{"compound": "MgRh2Sn", "space_group": "No. 225", "method": "ML-r2SCAN", "speed of sound (longitudinal) [km/s]": 5.3}
{"compound": "CaCuAuZn2", "space_group": "Imm2", "method": "ML-r2SCAN", "speed of sound (longitudinal) [km/s]": 3.6}
{"compound": "Li3MoN3", "space_group": "No. 9", "method": "ML-r2SCAN", "speed of sound (longitudinal) [km/s]": 6.5}
{"compound": "Ca2Pt7AuSi3", "space_group": "No. 119", "method": "ML-r2SCAN", "speed of sound (longitudinal) [km/s]": 4.3}
{"compound": "La6PbP3Se2", "space_group": "C2/m", "method": "ML-r2SCAN", "speed of sound (longitudinal) [km/s]": 4.4}
{"compound": "BaPSb", "space_group": "No. 194", "method": "ML-r2SCAN", "speed of sound (longitudinal) [km/s]": 3.5}
{"compound": "W2AuAl", "space_group": "No. 139", "method": "ML-r2SCAN", "speed of sound (longitudinal) [km/s]": 4.7}
{"compound": "Sr3SnAl", "space_group": "No. 63", "method": "ML-r2SCAN+rVV10", "speed of sound (longitudinal) [km/s]": 3.7}
{"compound": "Mg2Ni4Pt9Rh3", "space_group": "Pm", "method": "ML-r2SCAN", "speed of sound (longitudinal) [km/s]": 4.7}
{"compound": "La6C2Te3S", "space_group": "No. 12", "method": "ML-r2SCAN", "speed of sound (longitudinal) [km/s]": 4.4}
{"compound": "Hf15Sb5Te8Rh11", "space_group": "No. 6", "method": "ML-r2SCAN", "speed of sound (longitudinal) [km/s]": 4.1}
{"compound": "Ta2BAs", "space_group": "P63/mmc", "method": "ML-r2SCAN", "speed of sound (longitudinal) [km/s]": 5.7}